## SrCa$_{3}$Sb$_{8}$O$_{16}$ (space group #1)
ML-r2SCAN+rVV10 results
formation energy per atom: -2.02 eV atom⁻¹

## In11VMo12O48 (space group Cmmm)
ML-r2SCAN+U results
formation energy per atom: -2.02 eV atom⁻¹

## Ti$_{4}$TaS$_{8}$ (space group #166)
ML-r2SCAN results
formation energy per atom: -1.49 eV atom⁻¹

## Rb$_{2}$TeO$_{5}$ (space group #19)
ML-r2SCAN results
formation energy per atom: -1.32 eV atom⁻¹

## ZrSi$_{2}$SnSb$_{2}$Pd$_{2}$ (space group #164)
ML-r2SCAN results
formation energy per atom: -0.36 eV atom⁻¹

## NbFe$_{3}$NiSbAs$_{4}$ (space group #215)
ML-r2SCAN results
formation energy per atom: -0.17 eV atom⁻¹

## Ba3Sr3Bi6Pt2 (space group Amm2)
ML-r2SCAN+rVV10 results
formation energy per atom: -0.95 eV atom⁻¹

## Ti$_{3}$Mn$_{3}$V$_{3}$FeIr$_{2}$ (space group #129)
ML-r2SCAN results
formation energy per atom: -0.44 eV atom⁻¹